# Learned estimates of DFT results (not simulated directly)

We ran ML-r²SCAN+rVV10 on B6H6RbLiO7 [P-1, triclinic] and found that its predicted band gap is 6.1 eV.
When C8H9N3O2 [P-1] is calculated with ML-r²SCAN+rVV10, the predicted band gap is 2.8 eV.
We ran ML-r²SCAN+rVV10 on LaYH2I4 [P21, monoclinic] and found that its predicted band gap is 3.1 eV.
When Cs2InAg6Sb3Se4S8 [P-1, triclinic] is calculated with ML-r²SCAN+rVV10, the predicted band gap is 1.3 eV.